Compound  Space group  Case  Method  Remark  Result
AgAl5Fe  P4/mmm  -  ML-r2SCAN meta-GGA  -  plasma energy ħω_p 3.77 eV
GaN/Zn0.75Mg0.25O interface on GaN(0001)  -  -  ML-HSE06 with spin–orbit coupling  this method failed a lab check  VBO (GaN relative to Mg0.25Zn0.75O) 0.13 eV
GaSb0.375As0.625/ZnS0.6875Se0.25Te0.0625 interface on GaAs(001)  -  -  ML-HSE06 with spin–orbit coupling  this method failed a lab check  CBO (ZnS0.6875Se0.25Te0.0625 relative to GaAs0.625Sb0.375) 0.06 eV
half-Heusler NbFeSb(110)/tetragonal Mo5Si3(101)  -  -  ML-r²SCAN+rVV10  this method failed a lab check  work of separation per unit area 4.02 J/m2
I4/mmm In(110) on P212121 BaSiO3(001)  -  -  ML-r²SCAN+rVV10 with HSE06 band edges  this method failed a lab check  n-type Schottky barrier 2.33 eV
AuTiZn6  P4/mmm  (101) surface  ML-DFT (PBEsol)  -  WF 4.36 eV
IrPbPt  Ama2  (011) surface  ML-r2SCAN meta-GGA  -  WF 4.36 eV
SrTi0.25Zr0.75O3/BaTiO3 interface on Ba0.5Pb0.5HfO3(001)  -  -  an ML model of a dielectric-dependent hybrid with spin–orbit coupling  this method failed a lab check  VBO (SrZr0.75Ti0.25O3 relative to BaTiO3) -0.63 eV
monolayer TiS3 on Pt3Sn(111)  -  -  ML-r²SCAN+rVV10 with HSE06 band edges  this method failed a lab check  n-type Schottky barrier 0.21 eV
OSe3Zn4  Pmn2_1  selenium-on-zinc antisite (Se_Zn)  ML-r²SCAN with HSE06 band edges  further charges may be stable  trap level E_t − E_v (+/0) 0.62 eV
melt-quenched amorphous (HfO2)0.88(P2O5)0.087(ZrO2)0.033  -  -  ML-r²SCAN+rVV10  a learned potential made the glass  per-atom formation energy -3.52 eV per atom
As3Be2Li3Zn  Cmm2  -  ML-r2SCAN meta-GGA  -  predicted band-gap energy 1.35 eV